Estimates from a network trained on simulations for materials that may not exist (not first-principles results):

When HgYbBaP2 in Cmc2_1 is calculated with ML-r2SCAN+rVV10, the spectral extent of optical hyperbolicity is 0.000 eV.
We ran ML-r²SCAN on TaSb49Te16P7Pd7 in Pmm2 and found that its spectral extent of optical hyperbolicity is 0.000 eV.
When YSi3Ni5Te3Rh2 in P4/mbm is calculated with ML-r²SCAN, the spectral extent of optical hyperbolicity is 0.000 eV.
We ran ML-r²SCAN on Al3Ga2Bi8 in C2/m and found that its spectral extent of optical hyperbolicity is 0.000 eV.
We ran ML-r²SCAN on Co2CaSi in P6_3/mmc and found that its spectral extent of optical hyperbolicity is 0.548 eV.
We ran ML-r²SCAN on Zr5MgC6 in C2/m and found that its spectral extent of optical hyperbolicity is 0.000 eV.
We ran ML-r²SCAN on ZnBa4C2Sb in P-6m2 and found that its spectral extent of optical hyperbolicity is 0.135 eV.
When Au4AgCa2Sb3 in P-4m2 is calculated with ML-r2SCAN+rVV10, the spectral extent of optical hyperbolicity is 0.000 eV.
We ran ML-r²SCAN on Sn2Pd4Sr3As2 in P-3m1 and found that its spectral extent of optical hyperbolicity is 0.469 eV.
We ran ML-r²SCAN on RhIrCu12Ga12 in Immm and found that its spectral extent of optical hyperbolicity is 0.000 eV.
When Zn5Zr3 in Pmmm is calculated with ML-r²SCAN, the spectral extent of optical hyperbolicity is 0.000 eV.
We ran ML-r²SCAN on Pt2RhAlLa6 in R3 and found that its spectral extent of optical hyperbolicity is 0.000 eV.
When ZnAuCuMg3Y3 in P-6 is calculated with ML-r²SCAN, the spectral extent of optical hyperbolicity is 0.000 eV.
We ran ML-r²SCAN on Ga2TiSrSi in P6_3/mmc and found that its spectral extent of optical hyperbolicity is 0.000 eV.
When Ir3Co3Cr2 in P-6m2 is calculated with ML-r²SCAN, the spectral extent of optical hyperbolicity is 0.000 eV.
When Ac4SbS3 in C2/m is calculated with ML-r²SCAN, the spectral extent of optical hyperbolicity is 0.000 eV.
When Ru2Ni3Ga3Y4 in P-1 is calculated with ML-r²SCAN, the spectral extent of optical hyperbolicity is 0.000 eV.
We ran ML-r²SCAN on W3As4 in I4/mmm and found that its spectral extent of optical hyperbolicity is 0.000 eV.
We ran ML-r²SCAN on Y4Mg5Te in C2/m and found that its spectral extent of optical hyperbolicity is 0.000 eV.
We ran ML-r²SCAN on MnGa3Ag in P2_1/m and found that its spectral extent of optical hyperbolicity is 0.000 eV.
We ran ML-r²SCAN on Au2Mn2Mg in C2/m and found that its spectral extent of optical hyperbolicity is 0.000 eV.
When BaIrNiIn2 in P4/nmm is calculated with ML-r²SCAN, the spectral extent of optical hyperbolicity is 0.000 eV.
We ran ML-r²SCAN on Ga2Pt4ZnSb3 in P-4m2 and found that its spectral extent of optical hyperbolicity is 0.000 eV.
When ditantalum silicide (Ta2Si) in Cmcm is calculated with ML-r²SCAN, the spectral extent of optical hyperbolicity is 0.000 eV.
When Ni3Sc8Ca14 in R-3m is calculated with ML-r²SCAN, the spectral extent of optical hyperbolicity is 0.000 eV.
We ran ML-r²SCAN on MgSc2YSi4 in Cmmm and found that its spectral extent of optical hyperbolicity is 0.000 eV.
When As2B in I4/mcm is calculated with ML-r²SCAN, the spectral extent of optical hyperbolicity is 0.501 eV.
We ran ML-r²SCAN on Ti2NiN in R-3m and found that its spectral extent of optical hyperbolicity is 0.000 eV.
We ran ML-r²SCAN on Ba3Zr2Sn2AsPd2 in I4/mmm and found that its spectral extent of optical hyperbolicity is 0.017 eV.
When Ta2Rh in P-4m2 is calculated with ML-r²SCAN, the spectral extent of optical hyperbolicity is 0.000 eV.
When IrSr2P2 in C2/m is calculated with ML-r²SCAN, the spectral extent of optical hyperbolicity is 0.098 eV.
When Rh2Ca2SbP in Pmc2_1 is calculated with ML-r²SCAN, the spectral extent of optical hyperbolicity is 0.000 eV.